We used a machine-learned model to estimate what the named method would give for every value below; these are not calculations or measurements. Some random noise has been added.

For the binding energy (neutral pair from neutral constituents, energy cost of separating the pair) of a defect pair of selenium at the oxygen position and arsenic at the lanthanum position (SeO–AsLa) in hexagonal lanthanum oxide, ML-predicted HSE yields about 0.5 eV.
If ML-predicted HSE is used for a Mg dopant on a Ga site neighboring Al in an interstitial position in zinc-blende gallium(III) arsenide, the resulting association energy (neutral defects, > 0 is attractive) is 2.74 eV.
For the pair binding energy (neutral pair from neutral constituents, isolated defects minus complex) of a Li_i-Bi_Zn pair in cubic zinc sulfide, ML-predicted HSE yields 0.4 eV.
The ML-predicted HSE functional places the binding energy (positive if they attract) (between neutral defects) for interstitial Cr next to interstitial S in zinc-blende AlAs (F-43m) at 1.7 eV.
In ML-predicted HSE, the Eb (energy cost of separating the pair) for neutral defects associated with a pair made of a Zn interstitial and a Cl interstitial (Zn_i–Cl_i) in CuAu-type In0.5Ga0.5As (compositionally ordered alloy) is 0.87 eV.
With ML-predicted HSE, the complex binding energy for neutral defects (energy released on pairing) for interstitial F next to interstitial Fe in cubic BAs (F-43m) is 1.29 eV.
The entry for a complex of Sn-site In and Hf at an interstitial site in rutile SnO2 (P42/mnm, #136) records the ML-predicted HSE binding energy (positive if they attract) (between neutral defects) as about 3.7 eV.
Going by ML-predicted HSE, the binding energy (positive if they attract) (between neutral defects) for a vacancy of O next to As on Mg's site in MgO (Fm-3m) should be about 2.69 eV.
The table lists the ML-predicted HSE pairing energy (neutral defects, energy cost of separating the pair) for the V_O–F_i complex in tetragonal strontium titanate as about 6.1 eV.
Turning to a pair made of a C substitutional on Ga and a Mn substitutional on Ga in beta-gallium(III) oxide, the ML-predicted HSE binding energy (positive if they attract) (between neutral defects) amounts to 0.59 eV.
Within the ML-predicted HSE approximation, the binding energy for neutral pair from neutral constituents (isolated defects minus complex) for the hafnium-arsenic pair (Hf_Zr–As_O) in zircon (ZrSiO4) takes the value -0.4 eV.
[ML-predicted HSE] The binding energy (positive if they attract) (between neutral defects) for a nearest-neighbor Ba_Si–Pt_i pair in beta-trisilicon tetranitride is 6.0 eV.
If you need the Eb for neutral defects (energy cost of separating the pair) for a defect pair of cobalt in an interstitial position and phosphorus at the zirconium position in monoclinic ordered Hf₀.₅Zr₀.₅O₂ (No. 7, compositionally ordered alloy), ML-predicted HSE gives 2.8 eV.
When a nearest-neighbor C(i)–Cu(i) pair in calcium fluoride (Fm-3m) is treated with ML-predicted HSE, the pair binding energy (neutral pair from neutral constituents, positive = bound) is 4.89 eV.
Property: binding energy (positive if they attract) (between neutral defects); system: interstitial Mn next to interstitial Ta in wurtzite AlN (P63mc); ML-predicted HSE value: 1.5 eV.
Using ML-predicted HSE, we find that the binding energy of the complex (neutral defects, positive if bound) for the $\mathrm{Bi_{O}}$–$\mathrm{Li_{Al}}$ complex in corundum (aluminium oxide) is 5.67 eV.
ML-predicted HSE puts the complex binding energy for neutral defects (positive means attraction) for a Co–Cu defect pair (Co(i)–Cu(Sr)) in tetragonal strontium titanium trioxide (I4/mcm, #140) at about 4.3 eV.
